Estimated by a model fitted to DFT

Q: What does ML-predicted r2SCAN give for Co interstitial with charge +2 in rutile TiO2?
A: The migration energy is 0.75 eV.

Task: estimate the estimated HSE06 result for a single Sb atom replacing C in the first coordination shell of Sc occupying one Si site in 4H-SiC (P63mc).
Answer: binding energy of the 0 complex 0.64 eV